Approximate values from a learned model for materials that may not exist:

crystal; symmetry; functional; predicted E_gap [eV]
Ti5NbSn2; P-4m2; ML-HSE; 0.0
Na2LaInTe4; I-4; ML-HSE; 2.2